formula & symmetry & functional & static k value \\
\hline
trigonal HgBa$_3$Ge$_6$F$_{20}$ & P$\bar{3}$m1, #164 & ML-r2SCAN and r2SCAN+rVV10 & 12.6 \\
CaPb(LaO3)2 & P21/c & ML-r2SCAN meta-GGA & 24.7 \\